Output of a DFT surrogate for possibly hypothetical materials

TaMoN(001)/BeTe(100) junction by ML-r²SCAN+rVV10 → d_min (film–substrate) 1.59 Å
Ba₃NbO₆ (No. 1) by ML-r²SCAN → maximum shear piezoelectric charge constant 23.4 pC/N
Tl₅CrBr₈ (No. 160), absolute temperature 300 K by ML-r²SCAN+U+rVV10 → lattice thermal conductivity κ_l in the c direction 0.310 W m⁻¹ K⁻¹
CaIrGa₆ (No. 4) by ML-r²SCAN → cohesive energy (E_coh) 3.70 eV/atom
C₁₂H₁₀Zn₂O₁₁S₂ (No. 15) by ML-r²SCAN+rVV10 shifted to the HSE06 gap → absorption threshold for vertical transitions at α = 10 μm⁻¹ 4.26 eV
Hf₁₀Ag₂Be₄HgSi₈Te₄ (No. 12) by ML-r²SCAN → DOS(E_F) 0.252 per eV per atom
CrNiRuRh (No. 47) by ML-r²SCAN → dip position in the reflection spectrum 497 nm
Ba₃Ac₂O₅Cl₂ (No. 139) by ML-r²SCAN → r2SCAN-calculated gap in the absence of spin-orbit effects 3.04 eV